Surrogate-model predictions

At the ML-estimated HSE06 level, La in place of one Zr atom paired with interstitial Co in monoclinic ZrO2 [P21/c] shows a binding energy (positive if they attract) (La_Zr(0) + Co_i(+3) → La_Zr–Co_i(+3)) of 0.47 eV.